Surrogate-model predictions

Cu2MgSiS4(010)/BaO(100) by ML-r²SCAN+rVV10 → work of separation per unit area 0.4 J/m2
MoP(10-10)/Sm(0001) by ML-r²SCAN+rVV10 → work of separation per unit area 3.5 J/m2
P6422 TaSi2(0001) on Fddd RuGa2(001) by ML-r²SCAN+rVV10 (remark: this method failed a lab check: work of separation) → work of separation per unit area 4.4 J/m2
RuB2(100)/hexagonal CdS(10-10) by ML-r²SCAN+rVV10 (remark: this method failed a lab check: work of separation) → work of separation per unit area 1.4 J/m2
P63/mcm Nb5N6(0001) on P63/mmc Mg(0001) by ML-r²SCAN+rVV10 → work of separation per unit area 1.4 J/m2
Zr(10-11)/NiSi(111) by ML-r²SCAN+rVV10 → work of separation per unit area 4.8 J/m2
Fm-3m AgBr(100) on I-42d SiO2(110) by ML-r²SCAN+rVV10 → work of separation per unit area 0.7 J/m2
MgSb2O6(100)/OsSi(100) by ML-r²SCAN+rVV10 → work of separation per unit area 2.9 J/m2
TiN(100)/Ba3In2O6(001) by ML-r²SCAN+rVV10 (remark: this method failed a lab check: work of separation) → work of separation per unit area 1.4 J/m2
Zr5Al3C(10-10)/Co2Si(101) by ML-r²SCAN+rVV10 → work of separation per unit area 4.3 J/m2
Cr3C2(100)/Pd4Se(110) by ML-r²SCAN+rVV10 → work of separation per unit area 4.2 J/m2
NiAl(110)/LaInO3(010) interface by ML-r²SCAN+rVV10 (remark: this method failed a lab check: a work of adhesion's change between two substrates) → interface separation energy 2.4 J/m2
P42/mnm IrO2(100) on I-42d AgGaTe2(110) by ML-r²SCAN+rVV10 (remark: this method failed a lab check: work of separation) → work of separation per unit area 1.5 J/m2
Pr2O2Te(101)/Sc2O2S(0001) by ML-r²SCAN+rVV10 → work of separation per unit area 0.5 J/m2
DyH2(111)/PtSe2(0001) by ML-r²SCAN+rVV10 → work of separation per unit area 1.6 J/m2
Pm-3m ScPd3(110) on R-3m Bi2Te3(0001) by ML-r²SCAN+rVV10 (remark: this method failed a lab check: work of separation) → work of separation per unit area 1.7 J/m2
Mg(10-11)/Ta(110) by ML-r²SCAN+rVV10 → work of separation per unit area 2.6 J/m2
ScPt3(100)/Sc2C(0001) by ML-r²SCAN+rVV10 → work of separation per unit area 4.8 J/m2
IrO2(101)/SrMg2As2(10-11) by ML-r²SCAN+rVV10 (remark: this method failed a lab check: work of separation) → work of separation per unit area 1.7 J/m2
Al(111)/PbWO4(001) interface by ML-r²SCAN+rVV10 (remark: this method failed a lab check: a work of adhesion's change between two substrates) → interface separation energy 1 J/m2
TiRu(111)/LaSe(100) by ML-r²SCAN+rVV10 → work of separation per unit area 2.4 J/m2
Fm-3m Ir2P(111) on Pm-3m Pd3Sn(100) by ML-r²SCAN+rVV10 → work of separation per unit area 3.4 J/m2
TaIrTe4(001)/Cu2CdSiS4(010) by ML-r²SCAN+rVV10 (remark: this method failed a lab check: work of separation) → work of separation per unit area 0.4 J/m2
t-HfO2(100)/Li2Se(110) by ML-r²SCAN+rVV10 → work of separation per unit area 1 J/m2
AuI(001)/BeO(10-10) by ML-r²SCAN+rVV10 → work of separation per unit area 0.3 J/m2
Ni3Sn4(001)/SrMg(110) by ML-r²SCAN+rVV10 → work of separation per unit area 1.8 J/m2
MoSi2(101)/Y6WO12(10-11) by ML-r²SCAN+rVV10 (remark: this method failed a lab check: work of separation) → work of separation per unit area 2.1 J/m2
NiGe(011)/Pd7Se4(010) by ML-r²SCAN+rVV10 → work of separation per unit area 2.4 J/m2
IrO2(110)/CoPt(100) by ML-r²SCAN+rVV10 → work of separation per unit area 2.7 J/m2
cubic ZnS(110)/LaOF(001) by ML-r²SCAN+rVV10 → work of separation per unit area 0.9 J/m2
Pt(001)/BaSO4(100) interface by ML-r²SCAN+rVV10 (remark: this method failed a lab check: a work of adhesion's change between two substrates) → interface separation energy 0.5 J/m2
Fd-3m Ge(111) on Pnnm CaBr2(010) by ML-r²SCAN+rVV10 → work of separation per unit area 0.5 J/m2